# Estimates from a network trained on simulations

Formula	Space group	System	Theory	Remark	Result
SrCa3Lu8O16	Pmn21	Sr on Lu's site, in the growth that favours it most	ML-r2SCAN with HSE06 band edges	further charges may be stable	midgap formation energy -0.26 eV
VFe5Al4	P4/mmm	-	ML-r2SCAN meta-GGA	-	plasma frequency 2.50 eV
non-crystalline arsenic-tellurium-selenium (11 at.% As, 71 at.% Te and 18 at.% Se)	-	-	ML-r2SCAN with HSE06's shift	a learned potential made the glass; this method failed a lab check	estimated Tauc-plot optical bandgap 0.60 eV
monoclinic SrNiPuO6	C2/c	-	ML-r2SCAN+U+rVV10	-	conduction-band effective mass 15.9 m_0
C5H6O2N2	Ibam	(130) surface	ML-r2SCAN+rVV10	-	E_surf 0.18 J m⁻²
non-crystalline germanium-silicon-selenium-sulfur (38 at.% Ge, 17 at.% Si, 7 at.% Se and 38 at.% S)	-	-	ML-r2SCAN+rVV10	a learned potential made the glass	mass density (ρ) 3.30 g/cm³
Pm-3m Pd3Sn (110) on a P-3m1 La2O3 (0001) substrate, fit 2	-	-	ML-r2SCAN+rVV10 with HSE06 band edges	this method failed a lab check	ΦBn 2.60 eV
(001)-oriented orthorhombic K2MoW2O10 surface	Pnma	-	ML-r2SCAN meta-GGA	-	E_vac − E_VBM 6.96 eV
amorphous Ge81Sr19 oxide	-	-	an ML model of a learned potential	-	mass density (ρ) 3.67 g/cm³
tetragonal Eu2ZnSi2O7	P-42_1m	-	ML-GGA-PBEsol	-	G 39.7 GPa
orthorhombic La2YPdPt2Al3	Amm2	-	ML-r2SCAN meta-GGA	-	E_form -1.04 eV/atom
FrBa2SnS4Cl	P21/c	-	ML-r2SCAN+rVV10	-	estimated energy band gap 3.09 eV